Neural-network predictions (not simulated directly)

With ML-DFT (r2SCAN), we obtain for Sr7LaCu7Ni16Au [P-3] a plasma energy of 2.38 eV. With ML-DFT (r2SCAN), we obtain for Ag6Pd6Y [No. 71] a plasma energy of 4.51 eV. With ML-DFT (r2SCAN), we obtain for Ca8BrAl2 [No. 189] a plasma energy of 1.90 eV. Calculations on Al3Ge3Ru4 [No. 60] with ML-DFT (r2SCAN) yield a plasma energy of 2.33 eV. Calculations on IrLaSb [No. 109] with ML-DFT (r2SCAN) yield a plasma energy of 2.81 eV. Calculations on CaY2Mg2Rh [P-1] with ML-DFT (r2SCAN) yield a plasma energy of 2.54 eV. With ML-DFT (r2SCAN), we obtain for TiNi15Te4 [P4/mmm] a plasma energy of 2.85 eV. With ML-r2SCAN+rVV10, we obtain for TaTiCS2 [No. 62] a plasma energy of 3.63 eV. Calculations on Zn4Fe2Lu [No. 139] with ML-DFT (r2SCAN) yield a plasma energy of 3.73 eV. Calculations on MnLaGe3 [No. 194] with ML-DFT (r2SCAN) yield a plasma energy of 2.88 eV. Calculations on Y6C2NTe3 [No. 12] with ML-r2SCAN, from the Fermi surface yield an average plasma frequency of 2.72 eV. With ML-DFT (r2SCAN), we obtain for AgGeIrO6 [No. 1] a plasma energy of 0.37 eV. With ML-DFT (r2SCAN), we obtain for CdPtSc [No. 189] a plasma energy of 3.61 eV. With ML-r2SCAN+rVV10, we obtain for Tl3NaU2Se6 [C2/m] a plasma energy of 0.51 eV. Calculations on GaCo4Sc5 [No. 123] with ML-DFT (r2SCAN) yield a plasma energy of 3.49 eV. Calculations on Co17Fe8Ga4Ge8 [No. 166] with ML-DFT (r2SCAN) yield a plasma energy of 4.68 eV. With ML-DFT (r2SCAN), we obtain for La2Sr [P-3m1] a plasma energy of 2.46 eV. With ML-DFT (r2SCAN), we obtain for Hf2SnP6Pd21Pb2 [P21/c] a plasma energy of 2.45 eV. Calculations on Y5La5Si6Se2 [No. 111] with ML-DFT (r2SCAN) yield a plasma energy of 1.96 eV. With ML-DFT (r2SCAN), we obtain for PtHoSi [No. 2] a plasma energy of 3.10 eV. With ML-DFT (r2SCAN), we obtain for Sr6Zr2C [P21/c] a plasma energy of 1.28 eV. With ML-DFT (r2SCAN), we obtain for La4Ag3 [I4/mmm] a plasma energy of 3.51 eV. Calculations on SnBeCu2Se4 [No. 121] with ML-DFT (r2SCAN) yield a plasma energy of 0.65 eV. Calculations on AlGa2Sr3 [No. 44] with ML-DFT (r2SCAN) yield a plasma energy of 2.65 eV.